Estimates, from a fitted model

# ML-estimated forbidden gap [eV]; ML-estimated Young's modulus [GPa]
Cs2SnI5.5F0.5: 1.2, 13.2
ZnGaAlS3.9Te0.1: 3.7, 74
SrS0.8O0.2: 4.0, 87
Na4CaEu2O6 (Pnnm): 3.1, 106
H3.5K1.5ReO6: 4.0, 27.1
Al1.48Ga0.52O3: 7.2, 328
KCo(IO3)4: 2.9, 45.0
BiGaHo4S9: 2.0, 82
Pb0.4Sr0.6O: 2.8, 100
Sb2Se2O (Pnma): 1.4, 41.9
TiMg3AsN5: 3.1, 188
Nb4Sn3O12: 2.2, 129
CuAl0.11Ga0.89Te2: 1.4, 65
GaRb5SiAs4: 1.2, 23.8
ReSeO: 1.0, 188
Lu0.13Gd0.87VO4: 3.7, 128